Sr3La(CN2)2F5 (Cm), F vacancy diffusion, ion charge: -1, path: the easiest
functional: ML-r²SCAN on a learned potential's paths
migration energy: 0.65 eV